# Values estimated by a neural network

We ran ML-r2SCAN meta-GGA on a (211)-oriented surface of Lu2ZnS4 (lutetium zinc sulfide) (Fd-3m) and found that its VBM depth below vacuum is 5.48 eV.
We ran ML-r2SCAN+rVV10 on the (101) surface of Rb6PdTe2 (Immm) and found that its VBM depth below vacuum is 2.49 eV.
We ran ML-r2SCAN+rVV10 on a (011)-oriented surface of Na5VW3SeS11 (Pc) and found that its VBM depth below vacuum is 4.69 eV.
When a (001)-oriented surface of PtMn2O4 (platinum manganese oxide) (Imma) is calculated with ML-r2SCAN meta-GGA, the VBM depth below vacuum is 4.92 eV.
We ran ML-r2SCAN meta-GGA on a (001)-oriented surface of KNaGeO2 (P1) and found that its VBM depth below vacuum is 2.82 eV.
When a (201)-oriented surface of CaNi2F6 (calcium nickel fluoride) (Pnma) is calculated with ML-r2SCAN+U, the VBM depth below vacuum is 7.16 eV.
When a (001)-oriented surface of Hf3Tl6As2S12 (P21/m) is calculated with ML-r2SCAN+rVV10, the VBM depth below vacuum is 5.09 eV.
We ran ML-r2SCAN+rVV10 on a (302)-oriented surface of Sc2Po2Te (Pnma) and found that its VBM depth below vacuum is 5.00 eV.
We ran ML-r2SCAN+rVV10 on a (100)-oriented surface of ordered CsHg0.5Zn0.5Se2 (I-42m) and found that its VBM depth below vacuum is 5.06 eV.
When a (11-1)-oriented surface of La3Ga5NbO14 (lanthanum gallium niobium oxide) (C2) is calculated with ML-r2SCAN meta-GGA, the VBM depth below vacuum is 3.93 eV.
We ran ML-r2SCAN+rVV10 on a (211)-oriented surface of KMgBO3 (P213) and found that its VBM depth below vacuum is 4.31 eV.
We ran ML-r2SCAN meta-GGA on a (112)-oriented surface of Sr3TeO6 (P21/c) and found that its VBM depth below vacuum is 5.34 eV.
We ran ML-r2SCAN meta-GGA on a (100)-oriented surface of SnNb8O21 (tin niobium oxide) (P2/c) and found that its VBM depth below vacuum is 6.33 eV.
When the (10-1) surface of CsAs2S4 (P-1) is calculated with ML-r2SCAN+rVV10, the VBM depth below vacuum is 4.64 eV.
When a (001)-oriented surface of Cs2Rh2Ti3Se10 (cesium rhodium titanium selenide) (I4/mmm) is calculated with ML-r2SCAN+U+rVV10, the VBM depth below vacuum is 3.39 eV.
When a (0001)-oriented surface of Li3GeS2 (R-3m) is calculated with ML-r2SCAN meta-GGA, the VBM depth below vacuum is 3.68 eV.
We ran ML-r2SCAN+rVV10 on a (110)-oriented surface of La4B6O15 (C2/c) and found that its VBM depth below vacuum is 6.18 eV.
We ran ML-r2SCAN+rVV10 on a (01-12)-oriented surface of NaScSe2 (sodium scandium selenide) (R-3m) and found that its VBM depth below vacuum is 5.53 eV.
When a (110)-oriented surface of ZnTi2PN5 (Cmc21) is calculated with ML-r2SCAN meta-GGA, the VBM depth below vacuum is 5.43 eV.
When a (11-20)-oriented surface of Na2SrSnS4 (sodium strontium tin sulfide) (R3c) is calculated with ML-r2SCAN meta-GGA, the VBM depth below vacuum is 4.74 eV.
We ran ML-r2SCAN+rVV10 on a (11-20)-oriented surface of NiPdO3 (nickel palladium oxide) (R3c) and found that its VBM depth below vacuum is 6.50 eV.
We ran ML-r2SCAN+rVV10 on a (001)-oriented surface of CoSb2F12 (P-1) and found that its VBM depth below vacuum is 8.70 eV.
We ran ML-r2SCAN meta-GGA on a (110)-oriented surface of ZnAl2GeN4 (I-42m) and found that its VBM depth below vacuum is 5.77 eV.
When the (211) surface of CuMnF6 (P-1) is calculated with ML-r2SCAN+U+rVV10, the VBM depth below vacuum is 8.98 eV.